Surrogate-model predictions

Calculations on R-3m Pt3Te4(0001) on P-3m1 Ba5Nb4O15(0001) with ML-predicted r²SCAN+rVV10 (remark: this method failed a lab check: work of separation) yield a work per unit area to separate the interface into two free surfaces of 0.36 J m⁻².
With ML-predicted r²SCAN+rVV10, we obtain for a cubic indium phosphide (100)/cubic lithium sulfide (110) stack a work per unit area to separate the interface into two free surfaces of 0.62 J m⁻².
Calculations on Fm-3m TaN(100) on P213 RhSi(110) with ML-predicted r²SCAN+rVV10 yield a work per unit area to separate the interface into two free surfaces of 2.55 J m⁻².
With ML-predicted r²SCAN+rVV10, we obtain for a D03 LaMg3(110)/hcp erbium(0001) stack a work per unit area to separate the interface into two free surfaces of 2 J m⁻².
Calculations on a 4H silicon carbide (10-10)/rhombohedral RbErO2(0001) stack with ML-predicted r²SCAN+rVV10 yield a work per unit area to separate the interface into two free surfaces of 0.49 J m⁻².
With ML-predicted r²SCAN+rVV10, we obtain for a rhombohedral PtTe(0001)/cubic Cu3Au(111) stack a work per unit area to separate the interface into two free surfaces of 1.34 J m⁻².
With ML-predicted r²SCAN+rVV10, we obtain for a rhombohedral RbDyS2(10-11)/orthorhombic LaAsTe(001) stack a work per unit area to separate the interface into two free surfaces of 0.87 J m⁻².
With ML-predicted r²SCAN+rVV10, we obtain for Pnma LaYO3(100) on Ama2 Sr2SnS4(100) a work per unit area to separate the interface into two free surfaces of 0.88 J m⁻².